Calculated results with some random noise added

[approximate HSE06] bixbyite In2O3 (space group Ia-3), Ge on In's site next to Mg on In's site: binding energy of the pair in charge state +1 = -0.04 eV
[approximate HSE06] wurtzite GaN, interstitial H in the first coordination shell of the Fe-on-Ga substitution: energy gain upon Fe_Ga(-1) + H_i(+1) → Fe_Ga–H_i(0) = 1.07 eV
[approximate HSE06] bulk 2H-WS2, V_S defect in the first coordination shell of one Mo atom in place of a host W atom: complex binding energy, Mo_W(0) + v_S(0) → Mo_W–v_S(0) = 0.11 eV
[approximate HSE06] monoclinic ZrO2, O vacancy beside substitutional N on the O sublattice: binding energy, neutral complex from neutral partners = 2.88 eV
[approximate HSE06] rock-salt MgO, B_Mg substitutional defect directly beside Al occupying one Mg site (remark: Al_Mg–B_Mg(-1) has rearranged away from the named sites; Al_Mg–B_Mg can rearrange into a lower defect; some electrons of B_Mg(-2) may be the host's own): binding energy for Al_Mg(+1) + B_Mg(-2) → Al_Mg–B_Mg(-1) = 1.07 eV
[approximate HSE06] α-Al2O3, Ga_Al-N_O pair (remark: Ga_Al–N_O(+4) may not be converged; N_O(+4) may not be converged): fixed-charge binding energy (q = +4) = 0.35 eV
[approximate HSE06] w-AlN, Li on Al's site next to Si on Al's site: association energy for Li_Al(0) + Si_Al(+1) → Li_Al–Si_Al(+1) = 0.07 eV
[approximate HSE06] zinc-blende GaAs, S_As-V_As pair (remark: S_As–v_As can rearrange into a lower defect; v_As can rearrange into a lower defect): binding energy associated with S_As(+1) + v_As(+1) → S_As–v_As(+2) = -0.01 eV
[approximate HSE06] InGaZnO4 (space group P2/m), 1NN complex of O at an interstitial site with the Si-on-Ga substitution, an ordered alloy: equilibrium binding energy at the valence band's top = -0.65 eV
[approximate HSE06] diamond cubic Si, nearest-neighbor pair of Ga in place of one Si atom and B at a Si site: binding energy (positive if they attract) (between neutral defects) = -0.2 eV
[approximate HSE06] germanium, nearest-neighbor pair of a Ge vacancy and In substituting for Ge: binding energy (positive if they attract) (Fermi level at the valence band's top) = 1.64 eV
[approximate HSE06] ferroelectric orthorhombic HfO2, first-neighbour pair formed by one C atom in place of a host O atom and a vacancy on the O sublattice (remark: the host may rearrange around C_O–v_O(+8); C_O–v_O(+8) may not be converged; the host may rearrange around C_O(+6); C_O(+6) may not be converged): fixed-charge binding energy for C_O(+6) + v_O(+2) → C_O–v_O(+8) = -2.28 eV
[approximate HSE06] CuAu-I ordered InGaAs2 (space group P-4m2), nearest-neighbour configuration of a single H interstitial and a single Si atom replacing Ga, an ordered alloy (remark: Si_Ga–H_i(+2) can rearrange into a lower defect): energy gain upon Si_Ga(+1) + H_i(+1) → Si_Ga–H_i(+2) = -0.29 eV
[approximate HSE06] zinc-blende GaSb, first-neighbour pair formed by the Te-on-Sb substitution and a vacancy left by a missing Ga atom: energy lowering upon pairing, Te_Sb(+1) + v_Ga(-1) → Te_Sb–v_Ga(0) = 0.75 eV
[approximate HSE06] β-Ga2O3, In on Ga's site next to Si on Ga's site: binding energy for all-neutral constituents = 0.51 eV
[approximate HSE06] C (space group Fd-3m), Be on C's site next to Mg on C's site: binding energy of the complex formed via Be_C(-1) + Mg_C(+1) → Be_C–Mg_C(0) = 6.38 eV